Q: What does ML-r2SCAN+rVV10 give for zirconium monosilicide (111) on top of boron phosphide (110) (remark: this method failed a lab check)?
A: The work of separation is 2.23 J/m².

Q: What does ML-r2SCAN+U and HSE06 give for CaFe2O4-type strontium indate?
A: The electronic permittivity is 3.99.

Task: estimate the ML-r2SCAN+rVV10 result for Rh as a dilute alloying solute in rhombohedral antimony (Sb) [R-3m].
Answer: heat of solution from its element 0.23 eV

Q: What does ML-GGA-PBEsol give for the (11-20) surface plane of hexagonal titanium nitride (TiN) [P-6m2]?
A: The surface energy is 2.77 J/m2.